All results below come from a machine-learned surrogate that estimates what the named method would give; none is a calculation or measurement. Some random noise has been added.

Within surrogate r2SCAN, the interfacial work of separation (both surfaces relaxed, impurity retained by the one that binds it more strongly) for a film of Ca(111) on Ti-ended Ti2AlC(0001) (211 MAX structure) with 0.57 ML of B at the interface (remark: not checked against measurements) comes to about 2.3 J/m².
Question: For La(111) on anti-rutile-type Ti2N(101) with 3/4 ML of N trapped beneath the film (remark: this method has passed no lab check, and failed one on pairs that react), what is the film-substrate work of separation (including relaxation, with the impurity remaining on the surface where it is more stable) in surrogate r2SCAN+rVV10? Answer: 2.71 J/m².
When Ni(001) on HfO2(001) (baddeleyite structure) with a sheet density of 9.5e14 Mg atoms per cm² trapped beneath the film (remark: this method failed a lab check: a work of adhesion's change between two substrates) is treated with surrogate r2SCAN+rVV10, the relaxed work of separation is 1.6 J/m2.
Surrogate r2SCAN puts the relaxed separation work (lower of the values for leaving the impurity on the film or on the substrate) for W(110) deposited over S at an areal density of 6.2 nm^-2 on WSi2(101) (molybdenum disilicide structure) (remark: not checked against measurements) at 0.6 J/m2.
The surrogate r2SCAN relaxed work of separation for Mn5Si3-type Ti5Si3(10-10) covered first with 9.7 atoms/nm² of B and then with In(101) (remark: not checked against measurements) is about 1.2 J/m2.
At the surrogate r2SCAN level, the film-substrate work of separation (including relaxation, with the impurity remaining on the surface where it is more stable) for the Sn(100)/matlockite-type LaOBr(001) stack with B impurities at 2.9e14 cm⁻² between the layers (remark: not checked against measurements) is 0.0 J/m2.
Question: For the Ru(0001)/rutile-type TiO2(110) interface after the addition of 1.2e15 N atoms per square centimetre (remark: not checked against measurements), what is the work of separation (relaxed separated slabs minus the joined interface, per unit area, with the impurity on its preferred side) in surrogate r2SCAN? Answer: 0.0 J/m2.
The surrogate r2SCAN value of the relaxed interfacial work of separation for Cu(001) on zircon-type HfSiO4(101) with N at an areal density of 5.2 nm^-2 trapped beneath the film (remark: not checked against measurements) is 0.76 J/m2.
In the case of Os(0001) on B-ended aluminium diboride-type NbB2(0001) with a sheet density of 1.2e15 H atoms per cm² between them (remark: not checked against measurements), the work of adhesion (energy per area to part the interface into relaxed surfaces, leaving the impurity where the energy is lower) from surrogate r2SCAN is 0.9 J/m².
Using surrogate r2SCAN, we find that the relaxed work of separation (cost per unit area of detaching the film, with the impurity on the more favourable face) for the In(101)/rhombohedral MoB2-type MoB2(10-14) interface with a sheet density of 4.3e14 B atoms per cm² (remark: not checked against measurements) is about 1.24 J/m².
In this work, the relaxed work of separation (cost per unit area of detaching the film, with the impurity on the more favourable face) for TiSi-ended Mn5Si3-type Ti5Si3(0001) coated with Cu(001), with 1.0e15 atoms/cm² of B at the boundary (remark: not checked against measurements) at the surrogate r2SCAN level is 2.7 J/m2.
The surrogate r2SCAN value of the relaxed interfacial work of separation for Pt(111)/rock salt-type VN(001) with F at 0.43 monolayer coverage between film and substrate (remark: not checked against measurements) is 0.1 J/m2.
